Machine-learning estimates, not calculations

2H-MoS₂ [P6₃/mmc, no. 194], (Fe_Mo–Hᵢ) defect complex by ML-predicted HSE06 hybrid DFT (remark: shallow levels aren't counted) -> (−1/0) charge transition level above the VBM 1.22 eV